Estimates for ideal, clean interfaces

formula; functional; ideal work of separation [J m⁻²]
silica(110) [I4̄2d]/trigonal Ge₂As₂Te₅(0001) interface; ML-estimated r2SCAN+rVV10; 0.61
rhombohedral AgScO₂(011̄2)/half-Heusler yttrium platinum antimonide (110) interface; ML-estimated r2SCAN+rVV10; 1.69